These calculated values have been blurred a little, so none is exact.

Turning to a pair made of a substitutional Y impurity at the Hf site and a substitutional C impurity at the O site in ordered Hf0.5Zr0.5O2 (Pc, an ordered alloy), the approximate r²SCAN (−2/−1) charge transition level above the VBM amounts to about 2.8 eV.
We report the approximate HSE energy of the highest saddle point for an impurity jump for vacancy-assisted diffusion of substitutional Sn on Ga sites in gallium phosphide (GaP) (2- charge state) as 2.14 eV.
Approximate HSE puts the E_mig for 3D diffusion for migration of the Pt interstitial in ordered zinc-blende In0.5Ga0.5As (neutral charge state) at 0.75 eV.
Our approximate r²SCAN estimate of the energy of the highest saddle point for an impurity jump for vacancy-assisted diffusion of substitutional S on O sites in rutile tin dioxide (2+ charge state) is 1.94 eV.
With approximate HSE, the change in band lineup (In0.5Ga0.5P minus GaAs) for H as an interstitial at the interface of In0.5Ga0.5P on GaAs(001) (1.56×10¹⁴ per cm²) is 0.01 eV.
Property: E_bind (positive if bound) for neutral pair from neutral constituents; system: a pair made of S on a lattice site and S on a lattice site in silicon (Si); approximate HSE value: about 2.56 eV.
With approximate HSE, the (+2/+4) charge transition level below the CBM for a pair made of a substitutional Ta impurity at the Zr site and a substitutional Cl impurity at the O site in monoclinic zirconia (P21/c) is about 4.73 eV.
Question: For Ca on Y's site next to Hf on Y's site in cubic Y2O3 (Ia-3), what is the (−1/0) charge transition level above the VBM in approximate HSE? Answer: about 5.54 eV.
We consider Ni migration by the vacancy mechanism in BeO (P63mc, wurtzite, on Be's site, paired with a vacancy of Be, charge -2, unpaired electrons: 2), for which the approximate r²SCAN 3D migration energy Em (upper bound) is about 1.9 eV.
Going by approximate HSE, the hole barrier from In0.5Ga0.5As into InP for the interface of In0.5Ga0.5As grown on (001) InP should be 0.2 eV.
Evaluating the (−4/−3) charge transition level above the VBM for Ge vacancy in diamond-cubic Ge (Fd-3m) with approximate HSE gives 0.73 eV.
The entry for In in place of Ge or Si at the interface of Si0.5Ge0.5 on Si(110) (1.19×10¹⁴ per cm²) (remark: the alloy is an ordered stand-in) records the approximate r²SCAN partitioning energy (bulk Si0.5Ge0.5 minus bulk Si) as about -0.24 eV.
The short answer is that the approximate r²SCAN interfacial segregation energy relative to bulk In0.5Al0.5As for the In0.5Al0.5As/In0.5Ga0.5As(001) heterojunction with an interfacial Cl interstitial (1.44×10¹⁴ per cm²) is -0.1 eV.
The approximate r²SCAN lowest total energy found for defects 3.88 Å apart minus that of the nearest pair in the -1 charge state for a pair made of a substitutional N impurity at the O site and a substitutional Ge impurity at the Zr site in monoclinic zirconia (P21/c) is 0.31 eV.
Next is the hexagonal BaAl2O4(0001)/hexagonal AlN(10-10) heterojunction, where approximate r2SCAN+rVV10 with HSE06 band edges puts the hole barrier from the film into the substrate at -1.31 eV.
The approximate HSE value of the migration barrier Em in the [0 0 1] direction for migration of the F interstitial in α-quartz silica (1- charge state) is about 0.19 eV.
The interfacial segregation energy relative to bulk GaAs for Se substituting for As or P at the In0.5Ga0.5P/GaAs(001) interface (0.78×10¹⁴ per cm²), according to approximate r²SCAN, is about -0.1 eV.
Approximate r2SCAN (Ansatz, on VASP's structure) puts the bulk-to-site segregation energy for the Al impurity occupying the Si site with 2 Ge and 2 Si neighbours on the film side of the interface between Si0.5Ge0.5 and amorphous Ti0.50(Si,Ge)0.50 (site 1, sample 11) at -0.64 eV.
